Estimated by a model fitted to DFT

With ML-predicted hybrid DFT (HSE06), we obtain for Sn on Ga's site next to Y on Ga's site in wurtzite GaN (P63mc) a pair binding energy (positive = bound) for (Sn_Ga-Y_Ga)^• formed from Sn_Ga^• + Y_Ga^× of -0.03 eV. Calculations on a Hf_Al-Lu_Al pair in w-aluminum nitride with ML-estimated hybrid DFT (HSE06) yield a pair binding energy (positive = bound) for (Hf_Al-Lu_Al)^× formed from Hf_Al^× + Lu_Al^× of 0.43 eV. Calculations on an Ag_Si-F_i pair in c-silicon with ML-predicted hybrid DFT (HSE06) yield a pair binding energy (positive = bound) for neutral pair from neutral constituents of 1.47 eV. Calculations on a F_i-O_i pair in α-quartz silica (P3221) with surrogate hybrid DFT (HSE06) yield a pair binding energy (positive = bound) for neutral pair from neutral constituents of 1.91 eV. With ML-estimated hybrid DFT (HSE06), we obtain for B on La's site next to P on O's site in hexagonal La2O3 (P-3m1) a pair binding energy (positive = bound) for (B_La-P_O)′′′ formed from B_La′′ + P_O′ of 1.28 eV. With surrogate hybrid DFT (HSE06), we obtain for Ca on Be's site next to F on O's site in wurtzite BeO (P63mc) a pair binding energy (positive = bound) for (Ca_Be-F_O)′′′ formed from Ca_Be^× + F_O′′′ of 2.26 eV. With ML-estimated hybrid DFT (HSE06), we obtain for a Sc_O-K_i pair in bixbyite scandium oxide a pair binding energy (positive = bound) for (Sc_O-K_i)^•••• formed from Sc_O^••• + K_i^• of -0.39 eV. Calculations on Cu on Ga's site next to Y on Ga's site in zinc-blende GaAs (F-43m) with ML-predicted hybrid DFT (HSE06) yield a pair binding energy (positive = bound) for Fermi level at the valence band maximum of 0.14 eV. Calculations on Ag on B's site next to interstitial Mn in BN (F-43m) with estimated hybrid DFT (HSE06) yield a pair binding energy (positive = bound) for (Ag_B-Mn_i)′ formed from Ag_B′′ + Mn_i^• of 2.67 eV. With ML-estimated hybrid DFT (HSE06), we obtain for a B_Ge-Co_i pair in zinc-blende SiGe (F-43m) (compositionally ordered alloy) a pair binding energy (positive = bound) for (B_Ge-Co_i)^× formed from B_Ge′ + Co_i^• of 0.48 eV. With ML-predicted hybrid DFT (HSE06), we obtain for a Nb_Ge-Cl_i pair in rutile germanium dioxide a pair binding energy (positive = bound) for (Nb_Ge-Cl_i)^× formed from Nb_Ge^• + Cl_i′ of 1.07 eV. With estimated hybrid DFT (HSE06), we obtain for a La_Zr-Te_O pair in HZO (Pc) (compositionally ordered alloy) a pair binding energy (positive = bound) for (La_Zr-Te_O)^• formed from La_Zr′ + Te_O^•• of 0.89 eV. Calculations on a Fe_Zr-Sn_Zr pair in m-zirconia with ML-estimated hybrid DFT (HSE06) yield a pair binding energy (positive = bound) for Fermi level at the host's own trapped hole's level of 0.02 eV. With ML-hybrid DFT (HSE06), we obtain for a Ba_C-Ga_Si pair in 4H-silicon carbide a pair binding energy (positive = bound) for (Ba_C-Ga_Si)^• formed from Ba_C^•• + Ga_Si′ of 1.63 eV. With ML-predicted hybrid DFT (HSE06), we obtain for a N_As-Se_As pair in zinc-blende aluminum arsenide a pair binding energy (positive = bound) for neutral pair from neutral constituents of 0.04 eV. Calculations on Li on In's site next to Zn on In's site in zinc-blende InP (F-43m) with ML-predicted hybrid DFT (HSE06) yield a pair binding energy (positive = bound) for (Li_In-Zn_In)′ formed from Li_In^× + Zn_In′ of 0.29 eV. With ML-hybrid DFT (HSE06), we obtain for a Cl_O-Re_La pair in rhombohedral lanthanum aluminate a pair binding energy (positive = bound) for Fermi level at the conduction band minimum of 1.32 eV. Calculations on a Mg_Al-Sc_Al pair in theta-alumina with ML-hybrid DFT (HSE06) yield a pair binding energy (positive = bound) for (Mg_Al-Sc_Al)′ formed from Mg_Al′ + Sc_Al^× of 0.05 eV. With estimated hybrid DFT (HSE06), we obtain for a Cu_Hf-Co_i pair in monoclinic hafnium oxide (P21/c) a pair binding energy (positive = bound) for (Cu_Hf-Co_i)′ formed from Cu_Hf′′ + Co_i^• of 2.32 eV. Calculations on a Sr_Zn-N_i pair in zincite (zinc oxide) with ML-hybrid DFT (HSE06) yield a pair binding energy (positive = bound) for (Sr_Zn-N_i)^× formed from Sr_Zn^× + N_i^× of 0.2 eV. With ML-predicted hybrid DFT (HSE06), we obtain for a Si_Zn-Va_In pair in IGZO (P2/m) (compositionally ordered alloy) a pair binding energy (positive = bound) for Fermi level at the valence band maximum of 0.46 eV. With ML-hybrid DFT (HSE06), we obtain for a P_Sb-F_i pair in zinc-blende gallium antimonide a pair binding energy (positive = bound) for Fermi level at the conduction band minimum of 0.2 eV. Calculations on a W_Mo-N_i pair in molybdenite (molybdenum disulfide) (P63/mmc) with surrogate hybrid DFT (HSE06) yield a pair binding energy (positive = bound) for neutral pair from neutral constituents of 0.11 eV. Calculations on an Ag_In-Al_Ga pair in CuAu-type GaInAs2 (compositionally ordered alloy) with ML-predicted hybrid DFT (HSE06) yield a pair binding energy (positive = bound) for (Ag_In-Al_Ga)′ formed from Ag_In′ + Al_Ga^× of 0.01 eV. Calculations on C on Se's site next to Si on Se's site in zinc-blende ZnSe (F-43m) with surrogate hybrid DFT (HSE06) yield a pair binding energy (positive = bound) for (C_Se-Si_Se)′ formed from C_Se′ + Si_Se^× of 0.9 eV. Calculations on Na on Sn's site next to interstitial Mn in α-SnO (P4/nmm) with ML-estimated hybrid DFT (HSE06) yield a pair binding energy (positive = bound) for Fermi level at the conduction band minimum of 0.71 eV. Calculations on a C_In-Cu_i pair in cubic indium oxide with ML-estimated hybrid DFT (HSE06) yield a pair binding energy (positive = bound) for (C_In-Cu_i)^× formed from C_In^• + Cu_i^• + 2 e⁻ of 1.61 eV. Calculations on Ta on Ga's site next to interstitial Li in β-Ga2O3 (C2/m) with estimated hybrid DFT (HSE06) yield a pair binding energy (positive = bound) for Fermi level at the conduction band minimum of 0.12 eV. Calculations on a Mg_W-N_S pair in 2H-tungsten disulfide with ML-estimated hybrid DFT (HSE06) yield a pair binding energy (positive = bound) for (Mg_W-N_S)′ formed from Mg_W^× + N_S′ of 0.58 eV. With ML-estimated hybrid DFT (HSE06), we obtain for a Mg_Si-Nb_Si pair in hafnium silicate (I41/amd) a pair binding energy (positive = bound) for neutral pair from neutral constituents of 3.87 eV. With ML-predicted hybrid DFT (HSE06), we obtain for Sn on Si's site next to interstitial Si in β-Si3N4 (P63/m) a pair binding energy (positive = bound) for Fermi level in the middle of the gap of 1.48 eV. Calculations on an Al_Ge-Au_Ge pair in germanium-I with ML-predicted hybrid DFT (HSE06) yield a pair binding energy (positive = bound) for (Al_Ge-Au_Ge)^× formed from Al_Ge′ + Au_Ge^× + h⁺ of 0.63 eV.